Properties predicted by machine learning for real and hypothetical materials (not simulated directly):

[ML-r2SCAN+rVV10] AgBaP (#63): conduction-band effective mass = 0.40 m₀
[ML-r2SCAN meta-GGA] AgIn3 (#166): plasma frequency = 8.20 eV
[ML-r2SCAN meta-GGA] β-Ga2O3(100) with a TiSi2 overlayer: specific interfacial energy = -1.35 J m⁻²
[ML-r2SCAN meta-GGA] interface between Ga and a-HfSiO4 (remark: a learned potential made the glass): unrelaxed W_sep = 0.41 J m⁻²
[ML-r2SCAN+rVV10 with HSE06 band edges] hexagonal TaB2(10-11) contact to tetragonal BaTiO3(100), lattice match 4 (remark: this method failed a lab check): Schottky barrier Φ_n = 0.22 eV
[ML-r2SCAN+rVV10] K3O3S (#12): predicted band gap = 0.81 eV
[ML-r2SCAN meta-GGA] Hg3MnS4 (P3m1), (11-20) surface: IP = 5.65 eV
[ML-r2SCAN meta-GGA] Ga2Ir3Li3 (021) (#65): surface energy γ = 1.31 J m⁻²
[ML-r2SCAN meta-GGA] melt-quenched amorphous Sc2O3-SiO2 (37.9 mol% Sc2O3, balance SiO2) (remark: a learned potential made the glass): formation energy = -3.31 eV per atom
[ML-r2SCAN meta-GGA] Mg4Ti4Zn (#139): plasma frequency = 2.65 eV
[ML-r2SCAN meta-GGA] AlCo2Si (#225) (remark: without LO-TO splitting): top zone-centre optical mode = 371 1/cm
[ML-r2SCAN meta-GGA] C3Er2Mo2 (001) (#12): electron work function = 3.91 eV